Within ML-r²SCAN with HSE06 band edges, Al on Bi's site in Ca2MgBi2 (Cmc21) (in the growth that favours it most) (remark: further charges may be stable) is found to have a formation energy with the Fermi level at midgap of 1.41 eV.
Within ML-r²SCAN+rVV10 with HSE06 band edges, Pb incorporated on the Bi sublattice (PbBi) in BiSb7Se12 (C2/m) (in the growth that favours it most) (remark: further charges may be stable) is found to have a formation energy with the Fermi level at midgap of -0.18 eV.
An interstitial Pd atom (Pd_i) in CdSe (cadmium selenide) (P6_3mc) was studied in an ML model of the study of a defect (r²SCAN, against HSE06's band edges) (remark: further charges may be stable), where its ΔE_f of the defect at midgap under optimal growth conditions for its formation equals 1.41 eV.
Within an ML model of the study of a defect (r²SCAN+rVV10, against HSE06's band edges), Si incorporated on the In sublattice (SiIn) in Zn5In2S8 (zinc indium sulfide) (C2) (remark: further charges may be stable) is found to have a ΔE_f of the defect at midgap under optimal growth conditions for its formation of 0.10 eV.
Within ML-r²SCAN with HSE06 band edges, interstitial O (O_i) in Th3SnO8 (thorium tin oxide) (P-1) (in the growth that favours it most) (remark: further charges may be stable) is found to have a formation energy with the Fermi level at midgap of 1.21 eV.
Within an ML model of the study of a defect (r²SCAN, against HSE06's band edges), interstitial C in La2W2O9 (P-1) (remark: further charges may be stable) is found to have a ΔE_f of the defect at midgap under optimal growth conditions for its formation of -0.18 eV.
An interstitial H atom (H_i) in N2O (Pnma) was studied in an ML model of the study of a defect (r²SCAN+rVV10, against HSE06's band edges) (remark: further charges may be stable), where its ΔE_f of the defect at midgap under optimal growth conditions for its formation equals 2.36 eV.
Within ML-r²SCAN with HSE06 band edges, interstitial Ga (Ga_i) in Ba4AlGaTe7 (barium aluminum gallium telluride) (P-1) (in the growth that favours it most) (remark: further charges may be stable) is found to have a formation energy with the Fermi level at midgap of 1.42 eV.